Machine-learning estimates, not calculations

formula, symmetry, case, theory, result
HfZrO4, Pc, "N_O-Na_Hf pair, an ordered alloy", ML-HSE06, binding energy when E_F lies at the conduction band's bottom -0.8 eV
wurtzite AlN, -, lithium atom occupying an aluminum site beside potassium substituting for aluminum, estimated HSE06, binding energy (Fermi level at the valence band's top) 1.55 eV
α-quartz SiO2, -, P_O-F_i pair, estimated HSE06, binding energy for P_O(+1) + F_i(0) → P_O–F_i(+1) 3.94 eV
4H-SiC, P63mc, complex of Te in place of one Si atom and a C atom at an interstitial site, ML-predicted HSE06, binding energy (positive if they attract) (Fermi level at the valence band's top) -2.39 eV
bulk 2H-MoS2, -, Zn-on-Mo substitution next to the V_Mo defect, ML-predicted HSE06, charge-conserving binding energy for Zn_Mo(-1) + v_Mo(-1) → Zn_Mo–v_Mo(-2) 1.18 eV
fluorite CaF2, -, interstitial Cu beside Ti on the Ca site, ML-predicted HSE06, binding energy of the +1 complex 0.94 eV
ZB GaAs, -, V_As defect and one Fe atom in an interstitial position side by side, surrogate HSE06, binding energy when E_F lies at mid-gap 1.24 eV
bixbyite Sc2O3, -, Be on Sc's site next to a vacancy of Sc, surrogate HSE06, pair binding energy (Be_Sc(-1) + v_Sc(0) → Be_Sc–v_Sc(-1)) 0.89 eV